Estimates for ideal, clean interfaces

I-42d CdSiAs2(101) on Fm-3m LiH(100); ML-estimated r²SCAN+rVV10; work of separation (WoS) 0.26 J m-2
TaS3 (10-2) [P2_1/m]/Sc2C (0001) [P-3m1] interface; ML-estimated r²SCAN+rVV10; work of separation (WoS) 3.06 J m-2